Within ML-r²SCAN, a dilute Si dopant in fcc aluminum is found to have a heat of solution from its element of 0.66 eV.